amorphous Si78Ag17Al5 oxide by ML-r2SCAN with HSE06's shift (remark: a learned potential made the glass; this method failed a lab check) → estimated band gap energy by the Tauc method 5.2 eV
amorphous In41Ge27S14Se18 by ML-r2SCAN with HSE06's shift (remark: a learned potential made the glass; this method failed a lab check) → estimated band gap energy by the Tauc method 0.4 eV